Properties predicted by machine learning for materials that may not exist (not calculations).

crystal & symmetry & functional & static permittivity \\
\hline
trigonal Li1 Mn1 O2 & P$\bar{3}$, No. 147 & ML-r2SCAN+U and HSE06 & 15.4 \\